Surrogate-model predictions

1. I-42d CuInS2(101) on I-42d ZnSnP2(101): estimated r²SCAN+rVV10 work of separation 1.21 J/m²
2. beryllium(0001) deposited on lanthanum phosphate (010) (monazite structure): estimated r²SCAN+rVV10 (remark: this method failed a lab check: a work of adhesion's change between two substrates) work of separation 0.51 J/m²
3. Pnma NiGe(001) on Fm-3m Li2Te(110): estimated r²SCAN+rVV10 (remark: this method failed a lab check: work of separation) work of separation 0.64 J/m²
4. I4mm Pb2ZrTiO6(100) [perovskite (110)] on Pnma CaZrO3(100): estimated r²SCAN+rVV10 work of separation 2.92 J/m²